Properties predicted by machine learning for known or invented materials (not calculations):

amorphous Al82Sr18 oxide; ML-r²SCAN (remark: a learned potential made the glass); predicted electronic band gap taking tail states into account: 4.01 eV